Machine-learning estimates, not calculations

compound  method  work of separation [J/m²]
Ni₃Sn₄(001)/AlB₂(101̄2) interface  estimated r2SCAN+rVV10  2.21